# Surrogate-model predictions for possibly hypothetical materials (not first-principles results)

ML-r2SCAN+U shifted to the HSE06 gap predicts that MnZrF<sub>6</sub> [P312] has a Abbe number of 65.

ML-r2SCAN with HSE06 band edges gives an O<sub>i</sub> center in Al<sub>2</sub>TeO<sub>6</sub> [P321] (in the growth that favours it most) (remark: further charges may be stable) a formation energy with Fermi level at valence band top (charge +2) of 2.48 eV.